Estimated by a model fitted to DFT

cubic AuZn(110)/zircon-type HfSiO$_4$(110) junction by ML-estimated r2SCAN+rVV10 (remark: this method failed a lab check: work of separation) → work of separation 0.7 J/m²
cubic Si(100)/hexagonal BeO(0001)A junction by ML-estimated r2SCAN+rVV10 → work of separation 2.19 J/m²
Fm-3m Pb(111) on Fm-3m ThN(100) by ML-estimated r2SCAN+rVV10 → work of separation 1.33 J/m²
Cmcm Fe3Al2Si4(010) on R3m InSe(0001) by ML-estimated r2SCAN+rVV10 (remark: this method failed a lab check: work of separation) → work of separation 1.09 J/m²